Estimated by a model fitted to DFT

RuAl(110) on W2B(101) (CuAl2 structure) | estimated r2SCAN+rVV10 (remark: this method has passed no lab check, and failed one on pairs that react) | work of separation 4.78 J/m²
body-centered cubic Mo (100)/L12 Ni3Si (100) junction | estimated r2SCAN+rVV10 | work of separation 4.99 J/m²
face-centered cubic Pb (110)/tetragonal Cu2CdSiTe4 (110) junction | estimated r2SCAN+rVV10 (remark: this method failed a lab check: work of separation) | work of separation 0.7 J/m²
face-centered cubic Pd (111)/cubic BaSnO3 (100) junction | estimated r2SCAN+rVV10 (remark: this method failed a lab check: work of separation) | work of separation 1.83 J/m²